Estimates from a network trained on simulations for possibly hypothetical materials:

Task: estimate the ML-r²SCAN+rVV10 result for Cl5 Rb1 Zn2 in Cmcm.
Answer: m_h* 2.35 m_e

Task: estimate the ML-r2SCAN meta-GGA result for Au1 Br4 K1 O12 in P2_1/c.
Answer: m_h* 14.6 m_e

Task: estimate the ML-r²SCAN+rVV10 result for F8 Pu1 Sn2 in C2/m.
Answer: m_h* 2.49 m_e

Task: estimate the ML-r²SCAN+U result for ordered K0.5Rb0.5AlV2Ag2O8 in P-1.
Answer: m_h* 8.6 m_e

Q: What does ML-r²SCAN+rVV10, averaged at 300 K give for C3H12N12O2 in P-1?
A: The mean hole effective mass m_h* is 11.6 m_e.

Q: What does ML-r²SCAN+U give for O14 P4 Pb1 Se3 in P2_1/c?
A: The m_h* is 5.7 m_e.

Q: What does ML-r²SCAN+rVV10 give for Ba1 F16 Pd3 Sn1 Sr3 in P4/nmm?
A: The m_h* is 6.4 m_e.

Q: What does ML-r²SCAN+U give for Ca6Mg16Nb3Cr3Cu3O37 in P-1?
A: The m_h* is 16.1 m_e.

Q: What does ML-r²SCAN+U give for Ba4 Mn1 O5 in P3m1?
A: The m_h* is 8.5 m_e.

Task: estimate the ML-r²SCAN+rVV10 result for Er1 In1 S4 Sr1 in P2_1/c.
Answer: m_h* 0.96 m_e

Q: What does ML-r2SCAN meta-GGA give for ordered Hf0.875Ti0.125O2 in C2?
A: The m_h* is 2.76 m_e.

Task: estimate the ML-r²SCAN+rVV10 result for Gd1 S1 Se1 Tl1 in R3m.
Answer: m_h* 0.35 m_e